Properties predicted by machine learning for materials that may not exist:

tetragonal BaAl2Te4(100)/high-temperature BaSiO3(001) junction by ML-r2SCAN+rVV10 (remark: this method failed a lab check) -> ideal work of separation (W_sep) 0.32 J m⁻²
cubic CoSi(110)/rhombohedral Ni3S2(10-11) junction, coincidence cell 3 by ML-r2SCAN+rVV10 (remark: this method failed a lab check) -> ideal work of separation (W_sep) 1.77 J m⁻²